Calculated results with some random noise added

{"formula": "monoclinic ZrO2", "case": "complex of Ca occupying one Zr site and substitutional Ti on the Zr site at nearest-neighbour separation", "xc": "approximate HSE06", "complex binding energy for total charge -2 [eV]": 0.48}
{"formula": "4H-SiC", "case": "nearest-neighbour configuration of an empty Si lattice site and substitutional P on the C site", "xc": "approximate HSE06", "remark": "P_C–v_Si(0) can rearrange into a lower defect; P_C–v_Si can rearrange into a lower defect; v_Si can rearrange into a lower defect", "binding energy when E_F lies at mid-gap [eV]": 2.97}